Compound  Space group  Method  Remark  Highest zone-center phonon [cm⁻¹]
MgSe  Fm3̄m  ML-r2SCAN+rVV10  without LO-TO splitting  188
TiNiBi  F4̄3m  ML-r2SCAN  without LO-TO splitting  202
La₆Mg₂Sc₄Zn₃O₂₀  C2/m  ML-r2SCAN  without LO-TO splitting  693
Y₃Ag₂Sn₄  C2/m  ML-r2SCAN  without LO-TO splitting  192
AcHoLu₂In₂F₁₈  P1  ML-r2SCAN  without LO-TO splitting  566
FeCo₁₀O₁₈  P2₁/m  ML-r2SCAN  without LO-TO splitting  704
Ti₇Sn₁₆SiO₃₂  I222  ML-r2SCAN  without LO-TO splitting  822
Be20PoS19  I-4  ML-r2SCAN+rVV10  without LO-TO splitting  683
TbPO₄  I4₁/amd  ML-r2SCAN0  without LO-TO splitting  1101
Hf₁₂Zn₃Fe₂Sn  P6₃mc  ML-r2SCAN  without LO-TO splitting  242
AcSc(BO₃)₂  R3̄  ML-r2SCAN  without LO-TO splitting  1229
Be₁₂BC₇  R3̄  ML-r2SCAN  without LO-TO splitting  1095
LaSmO₂(O₂)  Cm  ML-r2SCAN  without LO-TO splitting  869
Mn₂MoSe₄  P1  ML-r2SCAN  without LO-TO splitting  291
In3SbS6  P3121  ML-r2SCAN+rVV10  without LO-TO splitting  347
Si₂RuNO₂  Pmm2  ML-r2SCAN  without LO-TO splitting  1067